Estimated by a model fitted to DFT

ML-estimated r2SCAN predicts that interstitial Ta atoms in charge state +5 in YOF (rhombohedral) has a migration barrier of 2.57 eV.
surrogate r2SCAN predicts that interstitial Zr diffusion in GaP (F-43m) (zinc-blende, charge +2) has a long-range migration barrier of 1.66 eV.
ML-predicted r2SCAN gives Ga_Ta–V_Ta pair in Ta (Im-3m) (bcc) a migration enthalpy of 0.99 eV.
ML-estimated r2SCAN predicts that interstitial Ag in the +2 charge state in In0.5Ga0.5As, with In and Ga in alternate (001) planes (the real alloy is mostly random) has an energy barrier for diffusion (excluding formation) of 0.46 eV.
ML-r2SCAN meta-GGA predicts that interstitial vanadium diffusion in hexagonal La2O3 (triply positive) has a migration barrier of 1.58 eV.
ML-predicted r2SCAN gives W(C) diffusing via V(C) with charge -1 in C (Fd-3m) (diamond-cubic) an activation energy for migration of 8.04 eV.
surrogate r2SCAN gives Mn interstitial in charge state +1 in ZrO2 (tetragonal) a hopping barrier for long-range diffusion of 1.83 eV.
ML-predicted r2SCAN gives the +1 state of As interstitial in orthorhombic YF3 a hopping barrier for long-range diffusion of 1 eV.
surrogate HSE06 predicts that In in interstitial configuration in charge state +3 in ZnSe (F-43m) (zinc-blende) has a rate-limiting migration barrier of 1.22 eV.
surrogate r2SCAN predicts that C on interstitial sites, q = +4 in In2O3 (bixbyite) has a long-range migration barrier of 1.69 eV.
surrogate r2SCAN predicts that Si-site H with an adjacent Si vacancy in the -1 charge state in Si (diamond-cubic) has an energy barrier for diffusion (excluding formation) of 1.74 eV.
ML-predicted r2SCAN gives W on Ti moving with a neighbouring V_Ti in TiC (Fm-3m) (rock-salt) a migration barrier of 5.36 eV.